Surrogate-model predictions

{"formula": "LiPb (11-20) (R-3m)/Li (110) (Im-3m) interface", "xc": "estimated r2SCAN+rVV10", "work per unit area to separate the interface into two free surfaces [J/m2]": 1.3}
{"formula": "NdMg2 (110) (Fd-3m)/Ti5Si3 (10-10) (P63/mcm) interface", "xc": "estimated r2SCAN+rVV10", "work per unit area to separate the interface into two free surfaces [J/m2]": 2.65}
{"formula": "FeAl3Si2 (110) (Pbcn)/VTc (110) (Pm-3m) interface", "xc": "estimated r2SCAN+rVV10", "work per unit area to separate the interface into two free surfaces [J/m2]": 3.83}
{"formula": "P63/mmc Os(0001) on P4132 Ta3Al2C(110)", "xc": "estimated r2SCAN+rVV10", "work per unit area to separate the interface into two free surfaces [J/m2]": 4.86}
{"formula": "Na (110) (Im-3m)/LaMg3 (110) (Fm-3m) interface", "xc": "estimated r2SCAN+rVV10", "work per unit area to separate the interface into two free surfaces [J/m2]": 0.8}
{"formula": "YSi (010) (Cmcm)/Fe (100) (Im-3m) interface", "xc": "estimated r2SCAN+rVV10", "work per unit area to separate the interface into two free surfaces [J/m2]": 2.46}
{"formula": "Imm2 Cu2SnTe3(010) on P63/mmc Ti(0001)", "xc": "estimated r2SCAN+rVV10", "work per unit area to separate the interface into two free surfaces [J/m2]": 2.35}
{"formula": "Au (111) (Fm-3m)/Mg2GeO4 (110) (Fd-3m) interface", "xc": "estimated r2SCAN+rVV10", "remark": "this method failed a lab check: work of separation", "work per unit area to separate the interface into two free surfaces [J/m2]": 0.88}